Rough figures, taken from calculations and perturbed at random

Q: What does approximate DFT-HSE06 give for the Si_Ge–v_O pair in rutile germania (space group P42/mnm)?
A: The E(2+/0) - E_VBM is 2.8 eV.

Q: What does approximate DFT-HSE06 give for the v_O–H_i pair in zircon (ZrSiO4) (remark: the atom fills the vacancy)?
A: The E(3+/+) - E_VBM is 2.2 eV.

Task: estimate the approximate DFT-HSE06 result for the Ga_Al–H_i pair in aluminum nitride.
Answer: E(+/-) - E_VBM 3.13 eV

Q: What does approximate DFT-HSE06 give for Be on B's site next to interstitial H in h-BN (space group P63/mmc)?
A: The E(0/2-) - E_VBM is 4.12 eV.

Q: What does approximate DFT-HSE06 give for the F_O–v_O pair in α-quartz silicon dioxide?
A: The E(0/-) - E_VBM is 5.27 eV.

Task: estimate the approximate DFT-HSE06 result for the C_O–Ca_Zr pair in monoclinic zirconium dioxide (space group P21/c).
Answer: E(2-/4-) - E_VBM 4.2 eV

Task: estimate the approximate DFT-HSE06 result for the Cd_Ga–Zn_Ga pair in gallium(III) nitride.
Answer: E(0/-) - E_VBM 0.53 eV

Q: What does approximate DFT-HSE06 give for the Mg_Ti–N_O pair in anatase titania (space group I41/amd)?
A: The E(0/3-) - E_VBM is 2.21 eV.

Task: estimate the approximate DFT-HSE06 result for Te on Sb's site next to a vacancy of Ga in zinc-blende GaSb (space group F-43m).
Answer: E(-/2-) - E_VBM 0.41 eV

Task: estimate the approximate DFT-HSE06 result for C on O's site in HfO2 (space group Pca21) (remark: the host may rearrange around C_O(+6); C_O(+6) may not be converged; the host may rearrange around C_O(+4)).
Answer: E(6+/4+) - E_VBM 2.13 eV

Task: estimate the approximate DFT-HSE06 result for Ga on As's site next to Si on As's site in zinc-blende GaAs (space group F-43m).
Answer: E(2-/3-) - E_VBM 1.26 eV

Task: estimate the approximate DFT-HSE06 result for the Cl_Se–Mo_W pair in 2H-tungsten diselenide (space group P63/mmc).
Answer: E(+/0) - E_VBM 0.94 eV

Task: estimate the approximate DFT-HSE06 result for the Ga_Si–Mg_Si pair in 4H-silicon carbide.
Answer: E(-/2-) - E_VBM 0.5 eV

Task: estimate the approximate DFT-HSE06 result for the C_O–Ta_Hf pair in HZO (space group Pc) (long-range-ordered alloy) (remark: some electrons of C_O–Ta_Hf(-5) may be the host's own).
Answer: E(3-/5-) - E_VBM 5.09 eV

Q: What does approximate DFT-HSE06 give for the P_In–Si_In pair in indium(III) phosphide?
A: The E(2+/+) - E_VBM is 0.5 eV.

Q: What does approximate DFT-HSE06 give for the v_C–H_i pair in carbon (space group Fd-3m) (remark: v_C–H_i(-3) may not be converged)?
A: The E(2-/3-) - E_VBM is 5.44 eV.